Properties predicted by machine learning for known or invented materials (not simulated directly):

We ran ML-r2SCAN+rVV10 with HSE06 band edges on a Cmcm NiB(010)/Cm AlGa3N4(010) [wurtzite (11-20)] stack (remark: this method failed a lab check) and found that its electron barrier is 1.7 eV.

We ran ML-r2SCAN+rVV10 with HSE06 band edges on a P6/mmm TaB2(0001)/I4/mmm Sr2ZnN2(110) stack (remark: this method failed a lab check) and found that its electron barrier is 0.1 eV.

When a Pbcn W2C(101)/P63mc AlN(10-10) stack is calculated with ML-r2SCAN+rVV10 with HSE06 band edges (remark: this method failed a lab check), the electron barrier is 2.7 eV.

We ran ML-r2SCAN+rVV10 with HSE06 band edges on Cmc21 MoP2(010) on I4/mmm Ba4As2O(001) (remark: this method failed a lab check) and found that its electron barrier is 0.7 eV.

When a Fm-3m PtIn2(111)/R-3 MnTiO3(10-14) stack is calculated with ML-r2SCAN+rVV10 with HSE06 band edges (remark: this method failed a lab check), the electron barrier is 1.1 eV.

When Fm-3m TiC(100) on P42/nmc ZrO2(001) is calculated with ML-r2SCAN+rVV10 with HSE06 band edges (remark: this method failed a lab check), the electron barrier is 1.9 eV.

We ran ML-r2SCAN+rVV10 with HSE06 band edges on a Fm-3m LaS(100)/I-42d AgGaSe2(101) stack, coincidence cell 2 (remark: this method failed a lab check) and found that its electron barrier is 0.1 eV.

When a Fm-3m NbN(100)/P-3m1 CaMg2As2(0001) stack is calculated with ML-r2SCAN+rVV10 with HSE06 band edges (remark: this method failed a lab check), the electron barrier is 0.7 eV.

When R-3m PtCoO2(01-12) on P-1 Bi4O7(100), fit 2 is calculated with ML-r2SCAN+rVV10 with HSE06 band edges (remark: this method failed a lab check), the electron barrier is 0.7 eV.

We ran ML-r2SCAN+rVV10 with HSE06 band edges on a Pm-3m ZrIr3(110)/F-43m AlAs(110) stack (remark: this method failed a lab check) and found that its electron barrier is 0.9 eV.

We ran ML-r2SCAN+rVV10 with HSE06 band edges on an Im-3m Ta(110)/Fm-3m CeO2(110) stack (remark: this method failed a lab check) and found that its electron barrier is 0.6 eV.

We ran ML-r2SCAN+rVV10 with HSE06 band edges on Pm-3m TiRu(110) on Pnma SrY2O4(001) (remark: this method failed a lab check) and found that its electron barrier is 1.3 eV.